ML estimates for known or invented materials (not calculations)

| crystal | symmetry | method | result |
|---|---|---|---|
| Cs4InSbBr12 | P4/mmm | ML-r²SCAN+rVV10 | bulk modulus 16.3 GPa |
| NbGe6 | P6/mmm | ML-DFT (r2SCAN) | plasma frequency 5.16 eV |